# Neural-network predictions for known or invented materials (not simulated directly)

- Zr$_8$H$_{12}$MgN$_8$O$_4$ in No. 14: ML-r²SCAN+SOC r2SCAN gap with the coupling 1.93 eV
- YbCu$_6$Sn$_3$Te$_9$Se$_2$ in No. 81: ML-r²SCAN+SOC r2SCAN gap with the coupling 0.13 eV
- K$_3$Pb$_2$PaS$_6$ in No. 12: ML-r²SCAN+SOC r2SCAN gap with the coupling 1.64 eV
- C$_6$H$_{21}$BN$_3$Al in No. 9: ML-r²SCAN+SOC r2SCAN gap with the coupling 5.33 eV
- InAg2BiS4 in P2/m: ML-r²SCAN+SOC r2SCAN gap with the coupling 0.20 eV
- CrSbSe in No. 198: ML-r²SCAN+SOC r2SCAN gap with the coupling 0.81 eV
- TlCl$_3$ in No. 62: ML-r²SCAN+SOC r2SCAN gap with the coupling 1.82 eV
- Sr6In12Sn2Te20Se5 in Cc: ML-r²SCAN+SOC r2SCAN gap with the coupling 1.05 eV
- GdYSi26H30O10 in P1: ML-r²SCAN+SOC r2SCAN gap with the coupling 2.11 eV
- Co2PdZr2O8 in P-1: ML-r²SCAN+SOC r2SCAN gap with the coupling 1.01 eV
- TeS in No. 70: ML-r²SCAN+SOC r2SCAN gap with the coupling 0.73 eV
- CaYAlSe4 in P21/m: ML-r²SCAN+SOC r2SCAN gap with the coupling 1.44 eV